Estimates, from a fitted model

Columns: ML-estimated thermal conductivity k [W/(m K)]; ML-estimated compression modulus [GPa]; ML-estimated Debye temperature Θ_D [K]
Cu₃K₃Sb₂ is 1.60, 24, 197
CoVMn₆O₁₁ is 2.87, 140, 477
RhGaTi is 7.7, 170, 335
Ti₃Bi₂Nd₂O₁₂ is 1.29, 120, 401
Hf₀.₁Zr₁.₀₂Ir₀.₉₈Sb₀.₉ is 6.2, 160, 290
Cd₂MgSb₂ is 1.27, 43, 182
InNb₆S₈ is 2.33, 110, 305
Cu₃NbS₃.₂₆Se₀.₇₄ is 2.90, 45, 285